Calculated results with some random noise added

compound  space group  case  functional  remark  binding energy associated with La_Hf(+1) + Lu_Hf(0) → La_Hf–Lu_Hf(+1) [eV]
monoclinic HfO2  P21/c  La_Hf-Lu_Hf pair  approximate HSE06  the host may rearrange around La_Hf–Lu_Hf(+1); the host may rearrange around La_Hf(+1)  1.37